Estimated by a model fitted to DFT

tetragonal MgF2(100) covered by cubic ZrN(100)
functional: ML-predicted r²SCAN+rVV10
remark: this method failed a lab check: work of separation
ideal work of separation: 0.73 J m⁻²

P63/mmc MoS2(0001) on Pbcm PbO(100)
functional: ML-predicted r²SCAN+rVV10
ideal work of separation: 0.3 J m⁻²